Estimates from a network trained on simulations for materials that may not exist (not calculations)

## KLaO<sub>6</sub>Pd<sub>2</sub>S<sub>2</sub> (102) (space group P4/nmm, no. 129), from the bulk band edges
ML-r2SCAN results
VBM depth below vacuum: 5.03 eV

## Li3Ga4Ni3F21 (space group P1), (01-1) surface, from the bulk band edges
ML-HSE06 results
VBM depth below vacuum: 10.02 eV

## Na<sub>2</sub>S<sub>3</sub>Sn (110) (space group Cmc2<sub>1</sub>, no. 36), from the bulk band edges
ML-r2SCAN+rVV10 results
VBM depth below vacuum: 5.82 eV

## O<sub>7</sub>Si<sub>2</sub>Sr<sub>3</sub> (101) (space group I4/mmm, no. 139), from the bulk band edges
ML-HSE06 results
VBM depth below vacuum: 5.15 eV

## C<sub>2</sub>Mg<sub>3</sub>O<sub>10</sub>P<sub>2</sub> (011) (space group P2<sub>1</sub>/c, no. 14), from the bulk band edges
ML-HSE06 results
VBM depth below vacuum: 8.65 eV

## LiGaSiAs2Te (space group Cc), (13-3) surface, from the bulk band edges
ML-r2SCAN+rVV10 results
VBM depth below vacuum: 5.22 eV

## Ag<sub>2</sub>BaS<sub>4</sub>Si (321) (space group I-42m, no. 121), from the bulk band edges
ML-r2SCAN+rVV10 results
VBM depth below vacuum: 4.62 eV

## BiLa<sub>7</sub>O<sub>12</sub> (100) (space group Pa-3, no. 205), from the bulk band edges
ML-r2SCAN+rVV10 results
VBM depth below vacuum: 3.70 eV